Predictions of a model fitted to DFT for real and hypothetical materials (not first-principles results).

ML-r2SCAN meta-GGA predicts that BaSrNiMoO6 (R3m) has a max. thickness-mode k² of 1.43 %.

ML-r2SCAN meta-GGA predicts that Ca2BiAsO6 (Cmc21, orthorhombic) has a max. thickness-mode k² of 0.32 %.

ML-r²SCAN+rVV10 and r²SCAN gives Ag2TlAlSe4 (I-4, tetragonal) a max. thickness-mode k² of 1.63 %.

ML-r2SCAN meta-GGA predicts that LiCa4Ga2AgTe8 (P2) has a max. thickness-mode k² of 0.68 %.

ML-r²SCAN+U and HSE06 predicts that BiTiSbO6 (P42nm, tetragonal) has a max. thickness-mode k² of 0.88 %.

ML-r2SCAN meta-GGA predicts that BaZnF4 (Cmc21, orthorhombic) has a max. thickness-mode k² of 4.70 %.

ML-r2SCAN meta-GGA gives C15H18O3S2 (Cc) a max. thickness-mode k² of 1.44 %.

ML-r²SCAN+rVV10 and r²SCAN predicts that ordered In0.2Ga0.8Sb (Imm2, orthorhombic) has a max. thickness-mode k² of 0.32 %.

ML-r2SCAN meta-GGA predicts that alpha-ZnP2 has a max. thickness-mode k² of 0.00 %.

ML-r²SCAN+U and HSE06 gives AlCrSbO6 (P42nm, tetragonal) a max. thickness-mode k² of 0.07 %.

ML-r2SCAN meta-GGA gives Nb2O5 (Cm) a max. thickness-mode k² of 6.03 %.

ML-r2SCAN meta-GGA gives KBSbO4F (Cc) a max. thickness-mode k² of 0.77 %.